However they are worded, all statements below give machine-learned estimates of the named method's results, not calculations or measurements. Some random noise has been added.

Modelling a substitutional Si atom at the interface of Lu5Si3 on Ge(001) (remark: an idealized interface) with ML-r²SCAN, one finds that the dopant segregation energy (positive if the dopant prefers the semiconductor interior to every interface site) is 0.1 eV.
According to ML-r²SCAN, the dopant segregation energy (best interface site relative to the semiconductor interior, negative if the interface is preferred) for the GdSi/SiGe(001) interface with C occupying one Si site (remark: an idealized interface) equals -2.9 eV.
We report the ML-r²SCAN solute segregation energy (energy with the dopant at its preferred interface site less that with it in the semiconductor) for the Ta5Si3 (relaxed from COD 1528331)/SiGe(001) heterointerface hosting the Sb-on-Si substitution (remark: an idealized interface) as -0.87 eV.
For Se at a site normally held by Si at the plane of contact between HfOs (relaxed from COD 1523505) and Si(110) (remark: an idealized interface), ML-r²SCAN gives the energy of segregation (dopant at the optimal interface site minus dopant in the semiconductor) as -1.8 eV.
Checked the ML-r²SCAN solute segregation energy (energy with the dopant at its preferred interface site less that with it in the semiconductor) for one Pd atom in an interstitial position in the interfacial region of Mo (bcc)/SiGe(001) (remark: an idealized interface) and got -2.18 eV.
Within the ML-r²SCAN approximation, the segregation energy for one C atom in an interstitial position at the buried interface of Sc0.9Al0.1O1.5-covered Si(001) (remark: an idealized interface; a learned potential made the glass) takes the value -1.0 eV.
The ML-r²SCAN data give the best-site segregation energy for a single Co interstitial in the interfacial region of Ca/Si(110) (remark: an idealized interface) as -2.5 eV.
In ML-r²SCAN, the dopant segregation energy (best interface site relative to the semiconductor interior, negative if the interface is preferred) associated with the Zn-on-Si substitution sitting between the Ag film and the Si(110) surface (remark: an idealized interface) is -1.3 eV.
For the segregation energy per atom (most stable interface position minus a position inside the semiconductor) of one Ta atom in an interstitial position at the interface between Pd and SiGe(110) (remark: an idealized interface), ML-r²SCAN yields -3.11 eV.
